Approximate values from a learned model for known or invented materials (not simulated directly).

Task: estimate the ML model of a dielectric-dependent hybrid+SOC result for the KTa<sub>x</sub>Nb<sub>1−x</sub>O<sub>3</sub> (x = 0.75)/Y<sub>0.5</sub>Bi<sub>0.5</sub>Al<sub>0.25</sub>Sc<sub>0.75</sub>O<sub>3</sub> heterojunction, coherently strained to (001)-oriented Ba<sub>0.5</sub>Sr<sub>0.5</sub>Zr<sub>0.5</sub>Ti<sub>0.5</sub>O<sub>3</sub> (remark: this method failed a lab check).
Answer: VBM of KTa<sub>0.75</sub>Nb<sub>0.25</sub>O<sub>3</sub> relative to Y<sub>0.5</sub>Bi<sub>0.5</sub>Al<sub>0.25</sub>Sc<sub>0.75</sub>O<sub>3</sub> -0.71 eV

Q: What does ML-r2SCAN with HSE06 band edges give for V<sub>O</sub> in Y<sub>2</sub>W<sub>3</sub>O<sub>12</sub> (yttrium tungstate) [Pba2, no. 32] (remark: further charges may be stable)?
A: The trap level E<sub>t</sub> − E<sub>v</sub> (+1/0) is 3.82 eV.

Task: estimate the ML-r2SCAN+rVV10 result for amorphous Nb64Zr36 oxide (remark: a learned potential made the glass).
Answer: mass per unit volume 4.76 g/cm³

Q: What does ML-r2SCAN+rVV10 give for the LiNH<sub>3</sub>I homobilayer (remark: this method failed a lab check)?
A: The energy per unit area required to separate the layers is 0.272 J/m2.

Q: What does ML-r2SCAN+rVV10 give for a film of tetragonal Cu<sub>2</sub>ZnSiTe<sub>4</sub>(110) on hexagonal tungsten diselenide (0001) (remark: this method failed a lab check)?
A: The work per unit area to separate the interface into two free surfaces is 0.21 J/m2.

Task: estimate the ML-r2SCAN result for neutral V<sub>Nb</sub> in Nb<sub>4</sub>Tc<sub>4</sub>Ge<sub>3</sub>Au [P-62m, no. 189] (Nb-rich chemical potentials).
Answer: formation enthalpy 1.98 eV

Task: estimate the ML-HSE06 on a learned potential's paths result for selenium vacancy migration in RaSe (radium selenide) [Fm-3m, no. 225] (ion charge: -2, path: the easiest).
Answer: barrier height for migration 1.51 eV

Q: What does ML-r2SCAN+rVV10 with HSE06 band edges give for I-4 Ni3P(110) on C2/c MgGeO3(110) (remark: this method failed a lab check)?
A: The Φ<sub>Bn</sub> is 0.76 eV.

Task: estimate the ML-r2SCAN+rVV10 result for a film of cubic yttrium dodecaboride (110) on α-Al(110), lattice match 4 (remark: this method failed a lab check).
Answer: work per unit area to separate the interface into two free surfaces 2.82 J/m2

Task: estimate the ML-r2SCAN result for a (2 1 0) slab of MgAgZnAl [F-43m, no. 216].
Answer: vacuum work function 4.04 eV

Task: estimate the ML-r2SCAN result for Cu<sub>3</sub>PbO<sub>4</sub> [C2/m, no. 12].
Answer: formation energy -0.81 eV atom⁻¹

Task: estimate the ML-r2SCAN+rVV10 result for Tl<sub>2</sub>Zr<sub>8</sub>Sb<sub>9</sub> [R-3m, no. 166].
Answer: formation energy -0.67 eV atom⁻¹

Q: What does ML-r2SCAN+rVV10 give for a (1 0 -1) slab of BaScAgSe<sub>3</sub> [P2<sub>1</sub>/m, no. 11] (from the bulk band edges)?
A: The ionization potential (IP) is 3.22 eV.

Task: estimate the ML-r2SCAN result for Gd3Nb6NiBiPb3O22 [P1].
Answer: bulk modulus B 122 GPa

Task: estimate the ML-r2SCAN+rVV10 with HSE06 band edges result for monoclinic arsenic telluride (001) on top of cubic indium phosphide (110), lattice match 2.
Answer: VBM of As<sub>2</sub>Te<sub>3</sub> relative to InP 0.51 eV

Task: estimate the ML-r2SCAN result for Zr<sub>2</sub>Ti<sub>4</sub>Al<sub>4</sub>In<sub>2</sub>O<sub>21</sub> [Cc, no. 9].
Answer: κ<sub>L</sub> (avg., isotopically pure, 300 K, r2SCAN-BTE) 3.20 W/(m·K)